Estimates, from a fitted model

Columns: ML-estimated α_L [10⁻⁶ K⁻¹]; ML-estimated highest zone-centre phonon frequency [cm⁻¹]; ML-estimated Debye temperature [K]; ML-estimated average atomic volume [Å^3]; ML-estimated bulk modulus K [GPa]
GaAg5Rh 15.9 210 239 16.3 120
BaNaCl3 (barium sodium chloride) 34.8 220 228 28 27
Tb3TlB (terbium thallium boride) 9.8 360 215 24 67
SeF4 35.9 760 184 15.7 11
MgCr1.39Rh0.61O4 (magnesium chromium rhodium oxide) 6.8 660 553 10.4 180
DyYbGe (dysprosium ytterbium germanide) 12.5 190 234 25 63
Sr4ErCdB3O11 9.3 1300 389 13.1 90
ZrHf2Sb4 (zirconium hafnium antimonide) 11.0 220 262 23 90
CsBaBr3 (cesium barium bromide) (Pnma) 38.9 140 138 40 17
MnH5C3 24.7 3100 368 9.1 19
BaB2 (barium boride) 8.1 830 372 18.4 65
Cd(SbO2)2 10.2 680 224 16.4 44
Sc6Co12Si17 10.3 470 568 13.5 170
K2RhF5 32.1 580 292 15.3 33
Ti0.98Nb0.02 intermetallic 8.5 230 395 17.6 100
Ni0.95Zn0.05O (nickel zinc oxide) 11.2 480 590 9.2 190